Estimated by a model fitted to DFT

ML-estimated r2SCAN+rVV10 gives P63/mmc Ru(10-10) on Pm-3n Mo3Ga(110) a work of separation of 5.5 J/m².

ML-estimated r2SCAN+rVV10 predicts that a cubic Pb (100)/trigonal Pd3P2S8 (0001) stack (remark: this method failed a lab check: work of separation) has a work of separation of 0.2 J/m².

ML-estimated r2SCAN+rVV10 gives P63/mmc Lu(0001) on Pm-3m YZn(100) a work of separation of 2.7 J/m².

ML-estimated r2SCAN+rVV10 gives a cubic TiRe (111)/triclinic HfZrO4 (001) [baddeleyite (001)] stack (remark: this method failed a lab check: work of separation) a work of separation of 2.6 J/m².

ML-estimated r2SCAN+rVV10 gives a hexagonal MoC (10-10)/monoclinic Gd3BiO3 (100) stack (remark: this method failed a lab check: work of separation) a work of separation of 2.5 J/m².

ML-estimated r2SCAN+rVV10 predicts that Fd-3m MgCu2(110) on P-4m2 AlInP2(100) [zincblende (110)] (remark: this method failed a lab check: work of separation) has a work of separation of 1.8 J/m².

ML-estimated r2SCAN+rVV10 predicts that a cubic MgPd (110)/cubic MgS (100) stack (remark: this method failed a lab check: work of separation) has a work of separation of 0.8 J/m².

ML-estimated r2SCAN+rVV10 predicts that a hexagonal NiAs (10-10)/cubic ScPt (110) stack has a work of separation of 2.1 J/m².